Estimated by a model fitted to DFT

Within ML-estimated r2SCAN, Br_i with charge +1 in GaSb (zinc-blende) is found to have a migration barrier of 1.09 eV.

Within ML-predicted HSE06, a pair made of a tellurium atom occupying a nitrogen lattice site and a vanadium interstitial in β-Si3N4 (P63/m) (remark: shallow levels aren't counted) is found to have a transition level above valence band (0/-1) of 4.74 eV.

Within estimated HSE06, the first-neighbour pair formed by Ga substituting for Sn and a single Be interstitial in tetragonal SnO is found to have a binding energy (positive if they attract) (Ga_Sn(-1) + Be_i(+2) → Ga_Sn–Be_i(+1)) of 0.92 eV.

Within ML-predicted HSE06, Be on Ga's site next to Na on In's site in In0.5Ga0.5As, with In and Ga in alternate (001) planes (the real alloy is mostly random) is found to have a binding energy (positive if they attract) (Be_Ga(-1) + Na_In(0) → Be_Ga–Na_In(-1)) of 0.16 eV.

Within ML-HSE06, a Ta_Ga substitution beside a C_Ga substitution in wurtzite GaN (P63mc) is found to have a charge-neutral pair binding energy of 1.12 eV.

The Ga_Mg substitutional defect with Sc on the Mg sublattice as its nearest neighbour in rock-salt MgO was studied in ML-predicted HSE06 (remark: shallow levels aren't counted), where its location of ε(+2/0) above the valence band edge equals 5.14 eV.

Within ML-HSE06, a complex of substitutional Mg on the Hf sublattice and S at an O site in Hf0.5Zr0.5O2 in hafnia's polar orthorhombic form, with Hf and Zr in alternate (001) planes (remark: shallow levels aren't counted) is found to have a charge transition level (+4/+2) below the conduction band minimum of 4.07 eV.

Within surrogate HSE06, titanium on the silicon site next to interstitial sodium in Si2N2O (Cmc21) (remark: shallow levels aren't counted) is found to have a distance of the 0/-1 level below the conduction band of 1.51 eV.